ML estimates for known or invented materials (not simulated directly):

[ML-r²SCAN+rVV10] Im-3m V(100) on I4/mmm OsAl2(001), fit 2: minimum atom–atom distance between film and substrate = 2.43 angstrom
[ML-r²SCAN+rVV10] Im-3m Nb(100) on R-3m RbSmS2(10-14): minimum atom–atom distance between film and substrate = 2.53 angstrom
[ML-r²SCAN+rVV10] cubic ZnSe(110) with an orthorhombic LaGaO3(001) overlayer: minimum atom–atom distance between film and substrate = 1.99 angstrom
[ML-r²SCAN+rVV10] cubic PbSe(110) with a rhombohedral InSe(0001) overlayer: minimum atom–atom distance between film and substrate = 3.49 angstrom
[ML-r²SCAN+rVV10] rhombohedral Ba3Nb2O8(01-12) with a tetragonal SrMoO4(001) overlayer: minimum atom–atom distance between film and substrate = 2.44 angstrom
[ML-r²SCAN+rVV10] Pm-3m MgPd(110) on R-3m RbHoSe2(0001), fit 2: minimum atom–atom distance between film and substrate = 3.54 angstrom
[ML-r²SCAN+rVV10] TiO2(101) [P42/mnm] with an orthorhombic V2MoO8(010) overlayer, coincidence cell 3: minimum atom–atom distance between film and substrate = 1.79 angstrom
[ML-r²SCAN+rVV10] tetragonal CaMoO4(112) with a cubic PtSn2(111) overlayer: minimum atom–atom distance between film and substrate = 2.24 angstrom
[ML-r²SCAN+rVV10] hexagonal MoSe2(0001) with a cubic NdSe(100) overlayer: minimum atom–atom distance between film and substrate = 3.02 angstrom
[ML-r²SCAN+rVV10] monoclinic Ag2ZnSiS4(010) with a cubic LaPt2(110) overlayer: minimum atom–atom distance between film and substrate = 2.39 angstrom
[ML-r²SCAN+rVV10] rhombohedral MgCO3(10-14) with a cubic KBr(100) overlayer: minimum atom–atom distance between film and substrate = 2.73 angstrom
[ML-r²SCAN+rVV10] TiO2(100) [P42/mnm] with a hexagonal Ru(0001) overlayer: minimum atom–atom distance between film and substrate = 2.02 angstrom
[ML-r²SCAN+rVV10] hexagonal CdSe(10-10) with an orthorhombic ZrSi2(001) overlayer: minimum atom–atom distance between film and substrate = 2.46 angstrom
[ML-r²SCAN+rVV10] hexagonal Pa(0001) with a tetragonal AcOBr(001) overlayer: minimum atom–atom distance between film and substrate = 3.10 angstrom
[ML-r²SCAN+rVV10] orthorhombic ScAlN2(110) [wurtzite (10-10)] with a cubic RuAl(100) overlayer: minimum atom–atom distance between film and substrate = 2.00 angstrom
[ML-r²SCAN+rVV10] Pm-3m LaPb3(110) on Fm-3m TiC(100): minimum atom–atom distance between film and substrate = 2.44 angstrom
[ML-r²SCAN+rVV10] P42/mnm RuO2(100) on P6/mmm BaAg5(11-21): minimum atom–atom distance between film and substrate = 2.26 angstrom
[ML-r²SCAN+rVV10] cubic Rh(100) with a cubic PrMg2(100) overlayer: minimum atom–atom distance between film and substrate = 2.55 angstrom
[ML-r²SCAN+rVV10] cubic ZnTe(111)A with a tetragonal In(101) overlayer, coincidence cell 2: minimum atom–atom distance between film and substrate = 2.74 angstrom
[ML-r²SCAN+rVV10] P-3m1 La2O3(0001) on P2/c ScTaO4(110): minimum atom–atom distance between film and substrate = 1.95 angstrom
[ML-r²SCAN+rVV10] Pm-3m ScF3(100) on P63/mmc Ru2B3(10-10): minimum atom–atom distance between film and substrate = 1.51 angstrom
[ML-r²SCAN+rVV10] P42/mnm MgF2(110) on Pnnm NiSb2(101): minimum atom–atom distance between film and substrate = 2.67 angstrom
[ML-r²SCAN+rVV10] cubic Mg3NF3(100) with a tetragonal TlInSe2(100) overlayer: minimum atom–atom distance between film and substrate = 2.67 angstrom
[ML-r²SCAN+rVV10] Fd-3m YPt2(110) on Pm-3m NbRh3(110): minimum atom–atom distance between film and substrate = 2.53 angstrom